{"formula": "Ga2AsP/a-Nb0.9Ga0.1O2.4 interface", "xc": "ML-r2SCAN with hybrid band edges", "remark": "a learned potential made the glass; this method failed a lab check", "electron barrier height [eV]": 0.16}
{"formula": "Sr2Ta2GePt3O15", "sg": "R-3m, #166", "case": "substitutional H impurity at the O site", "xc": "ML-DFT-HSE06", "remark": "further charges may be stable", "(+/0) level relative to the valence band maximum [eV]": 1.80}
{"formula": "h-BN monolayer/Tl(10-10) interface", "xc": "ML-r2SCAN+rVV10", "unrelaxed interfacial cleavage energy [J/m^2]": 0.26}
{"formula": "Ba2Np3S8", "sg": "C2/m", "xc": "ML-DFT-HSE06", "estimated bandgap energy [eV]": 2.07}
{"formula": "β-Ga2O3(-201) with a WGe2 overlayer", "xc": "ML-r2SCAN with HSE06 band edges", "remark": "this method failed a lab check", "electron injection barrier [eV]": 0.53}
{"formula": "a-SiO2/a-HfO2 interface with Sn–Ba oxide interlayer (cation ratio 75:25)", "xc": "ML-DFT-r2SCAN", "remark": "a learned potential made the glass; this method failed a lab check; the HfO2 is largely crystalline", "ΔVt [V]": -0.442}
{"formula": "BiGaNa4B2S8", "sg": "C2/c, #15", "xc": "ML-DFT-r2SCAN", "valence-band hole effective mass [m_e]": 1.85}
{"formula": "(102) Ca3Ag3Ge6IrPd2 surface", "sg": "I-42d, #122", "xc": "ML-DFT-r2SCAN", "work function φ [eV]": 3.95}